ML-hybrid DFT (HSE06) gives interstitial H in Bi2Te2S (R-3m) (remark: further charges may be stable) a donor ionization energy (+/0) of 0.0 eV. ML-DD-RSH-CAM gives Se vacancy in As2Se5 (P212121) (remark: further charges may be stable) a donor ionization energy (+/0) of 1.7 eV. ML-r²SCAN with HSE06 band edges gives Al replacing Mg in MgZn2S3 (magnesium zinc sulfide) (Imm2, orthorhombic) (remark: further charges may be stable) a donor ionization energy (+/0) of 0.0 eV. ML-r²SCAN with HSE06 band edges predicts that Cr replacing Al in SrAl2O4 (strontium aluminum oxide) (P63, hexagonal) (remark: further charges may be stable) has a donor ionization energy (+/0) of 2.5 eV. ML-hybrid DFT (HSE06) predicts that a native S interstitial in LaTm3S6 (lanthanum thulium sulfide) (P21/m, monoclinic) (remark: further charges may be stable; 4f levels left out) has a donor ionization energy (+/0) of 1.5 eV. ML-r²SCAN with HSE06 band edges predicts that N on La's site in LaAl3N4 (Cm) (remark: further charges may be stable) has a donor ionization energy (+/0) of 2.0 eV. ML-r²SCAN+rVV10 with HSE06 band edges gives Re replacing Mo in ordered W0.5Mo0.5S2 (P-6m2, hexagonal) (remark: further charges may be stable) a donor ionization energy (+/0) of 0.4 eV. ML-DD-RSH-CAM gives Si replacing Ga in GaCdON (Pca21, orthorhombic) (remark: further charges may be stable) a donor ionization energy (+/0) of 0.1 eV.